Machine-learning estimates, not calculations

Compound; Functional; Remark; Result
face-centered cubic Ac(110) on hexagonal TaSi2(10-10); ML-r2SCAN+rVV10; -; work per unit area to separate the interface into two free surfaces 2.54 J/m^2
tetragonal Mo5Si3(100) on cubic Mo3Si(100); ML-r2SCAN+rVV10; -; work per unit area to separate the interface into two free surfaces 4.62 J/m^2
P6/mmm ScB2(0001) on F-43m InSb(111)A; ML-r2SCAN+rVV10; this method failed a lab check: work of separation; work per unit area to separate the interface into two free surfaces 2.23 J/m^2
P63/mcm Nb5N6(10-10) on Pm-3m K3AuO(100); ML-r2SCAN+rVV10; this method failed a lab check: work of separation; work per unit area to separate the interface into two free surfaces 1.96 J/m^2
Pm-3m YAg(100) on Fm-3m Al(111); ML-r2SCAN+rVV10; -; work per unit area to separate the interface into two free surfaces 2.47 J/m^2
Fm-3m VN(100) on Fm-3m VH2(111); ML-r2SCAN+rVV10; -; work per unit area to separate the interface into two free surfaces 1.86 J/m^2
body-centered cubic V(100) on body-centered cubic Mo(110); ML-r2SCAN+rVV10; -; work per unit area to separate the interface into two free surfaces 4.75 J/m^2
body-centered cubic Na(110) on hexagonal K3Bi(10-10); ML-r2SCAN+rVV10; this method failed a lab check: work of separation; work per unit area to separate the interface into two free surfaces 0.25 J/m^2
tetragonal Pd4Se(110) on trigonal Si3N4(10-10); ML-r2SCAN+rVV10; this method failed a lab check: work of separation; work per unit area to separate the interface into two free surfaces 2.77 J/m^2
Fdd2 TiP2S6(100) on P63mc ZnO(11-20); ML-r2SCAN+rVV10; -; work per unit area to separate the interface into two free surfaces 0.4 J/m^2
hexagonal Nb4AlC3(0001) on hexagonal Tm(0001); ML-r2SCAN+rVV10; -; work per unit area to separate the interface into two free surfaces 3.48 J/m^2
Ni(001) coating on Zr-ended aluminium diboride-type ZrB2(0001); ML-r2SCAN+rVV10; this method has passed no lab check, and failed one on pairs that react; reversible work per unit area to separate the interface into two free surfaces 5.08 J/m^2